Crystal & Symmetry & Case & Method & Remark & Result \\
\hline
W & Pm-3n, no. 223 & isolated Mn solute atom & ML-DFT-r2SCAN & - & impurity solution energy relative to its pure element 0.48 eV \\
TcOF3 & P212121 & at 300 K & ML-DFT-r2SCAN & - & lattice contribution to thermal conductivity in the isotopically pure limit 3.03 W/m·K \\
BL VRbP2S6 & - & - & ML-r2SCAN+rVV10 & this method failed a lab check & work of separation 0.224 J m-2 \\
cubic perovskite KMgH3(110)/trigonal Er2O2Se(0001) stack & - & - & ML-r2SCAN+rVV10 with HSE06 band edges & 4f levels left out & valence band lineup (KMgH3 measured from Er2O2Se) -1.22 eV \\
AlAs & F-43m, no. 216 & As self-interstitial & ML-r2SCAN with HSE06 band edges & further charges may be stable & charge-state transition level (0/-) referenced to the VBM 1.23 eV \\
Pm-3m Pd3Sn(100) on Ccce AuSn4(001) & - & - & ML-r2SCAN+rVV10 & this method failed a lab check & work of separation 2.87 J m-2 \\
WAuB & Pnma, no. 62 & - & ML-DFT-r2SCAN & - & bulk modulus 245 GPa \\
CoTl on amorphous Al2O3 & - & - & ML-DFT-r2SCAN & a learned potential made the glass; this method failed a lab check & effective work function of the metal on the dielectric 3.91 eV \\
Mg4Mn2Ga4Fe & Cm, no. 8 & pair of Ga_Mg and Mg_Ga antisite defects, charge: 0 & ML-DFT-r2SCAN & - & formation energy of a pair of neighbouring anti-site defects 0.55 eV \\
amorphous SiO2/HfO2 with an oxide layer of 75% W and 25% Ac & - & - & ML-DFT-r2SCAN & a learned potential made the glass; this method failed a lab check; the HfO2 is largely crystalline & Vth change -0.352 V \\
Y5Au2In & I4/mcm & Y and Au on each other's sites, charge: 0 & ML-DFT-r2SCAN & - & formation energy of a pair of neighbouring anti-site defects 2.03 eV \\
ZnAu2F8 & P2_1/c, no. 14 & pair of Au_Zn and Zn_Au antisite defects, charge: 0 & ML-DFT-r2SCAN & - & formation energy of a pair of neighbouring anti-site defects 1.98 eV \\